| formula | symmetry | case | method | IP [eV] |
|---|---|---|---|---|
| rhombohedral CaBa(CO$_3$)$_2$ | R$\bar{3}$ | (10$\bar{1}$4) surface plane | ML-r2SCAN meta-GGA | 5.69 |
| Ba2LaO3Cl | P4/nmm | (001) surface | ML-r2SCAN meta-GGA | 5.49 |